# Output of a DFT surrogate for known or invented materials (not first-principles results)

With ML-r2SCAN, we obtain for the La_Al + Al_La antisite pair in cubic intermetallic LaAl (Pm-3m, no. 221) (charge: 0) a defect formation energy E_form of a closely spaced antisite pair of 2.39 eV.
With ML-r²SCAN with HSE06 band edges, we obtain for RuB2 on diamond(111) (remark: this method failed a lab check) an n-type barrier height of 4.60 eV.
Calculations on Te0.53Ge0.33As0.09Sb0.05 glass with ML-r²SCAN+rVV10 (remark: a learned potential made the glass) yield a Young's modulus of 24.5 GPa.
With ML-r2SCAN, we obtain for tetragonal intermetallic Sc2PtCo2 (P4/mbm, no. 127) a bulk modulus of 128 GPa.
With ML-r²SCAN with HSE06 band edges, we obtain for Ti3Pt on AlGaN2(000-1) (remark: this method failed a lab check) an n-type barrier height of 1.53 eV.
Calculations on rhombohedral Cr2B9N13 (R3m, no. 160) with ML-HSE06 yield a formation energy per atom of -0.85 eV per atom.
With ML-r²SCAN, quasi-harmonic to first order, we obtain for trigonal ErBO3 (P-31m, no. 162) a mean linear thermal expansion coefficient at 300 K from r2SCAN of 4.1 ppm/°C.
With ML-r²SCAN+U and HSE06, we obtain for tetragonal silver calcium palladium fluoride (AgCaPdF6) (P42/ncm, no. 138) a high-frequency dielectric constant of 3.58.